Machine-learning estimates, not calculations

Q: What does estimated HSE06 give for the N interstitial complexed with O-site Si in monoclinic HfO2?
A: The association energy for Si_O^0 + N_i^1- ⇌ (Si_O-N_i)^1- (positive = bound) is 2.55 eV.